Machine-learning estimates, not calculations

Formula & Theory & Remark & Ideal work of separation [J m⁻²] \\
\hline
P4$_2$/mnm RuO$_2$(100)/Pnma BaCl$_2$(001) stack & estimated r2SCAN+rVV10 & this method failed a lab check: work of separation & 0.53 \\
Fd$\bar{3}$m LiGa(111)/Pnnm NiSb$_2$(010) stack & estimated r2SCAN+rVV10 & - & 1.42 \\
Pmmn CuTe(001)/P2$_1$/m PbTi$_3$O$_7$(100) stack & estimated r2SCAN+rVV10 & this method failed a lab check: work of separation & 0.26 \\
Cmcm ZrGe2(010) on R-3m Sb2Te3(0001) & estimated r2SCAN+rVV10 & this method failed a lab check: work of separation & 1.21 \\